Estimated by a model fitted to DFT

* Ba(110)/WSi2(110) (molybdenum disilicide structure) stack: ML-predicted r²SCAN+rVV10 (remark: this method has passed no lab check, and failed one on pairs that react) work of separation 1.99 J/m²
* Im-3m Cr(111) on Pm-3n V3Sb(111): ML-predicted r²SCAN+rVV10 work of separation 4.81 J/m²
* LaSeF(10-12) covered by FeAs2(010): ML-predicted r²SCAN+rVV10 work of separation 0.84 J/m²
* Ca2Nb2O7(110) covered by YFeO3(100): ML-predicted r²SCAN+rVV10 work of separation 1.18 J/m²
* SiGe(110) covered by NbP(001): ML-predicted r²SCAN+rVV10 (remark: this method failed a lab check: work of separation) work of separation 3.77 J/m²
* Ba2ZrO4(110) covered by ZnV2O6(10-1): ML-predicted r²SCAN+rVV10 work of separation 0.96 J/m²
* KI(110) covered by CdAs2O6(10-10): ML-predicted r²SCAN+rVV10 work of separation 0.49 J/m²
* SrSiO3(11-1) covered by ScB2(11-20): ML-predicted r²SCAN+rVV10 (remark: this method failed a lab check: work of separation) work of separation 1.12 J/m²